{"formula": "interface of MgS with Ga₀.₇₅Al₀.₂₅As, (001) orientation, at the in-plane lattice constant of Ge", "xc": "ML-HSE06+SOC", "remark": "this method failed a lab check", "conduction-band offset (Al₀.₂₅Ga₀.₇₅As minus MgS) [eV]": -0.27}
{"formula": "(100)-oriented As₄BaCdGe₂ surface", "sg": "I4̄, #82", "xc": "ML-r2SCAN meta-GGA", "ionization potential [eV]": 4.48}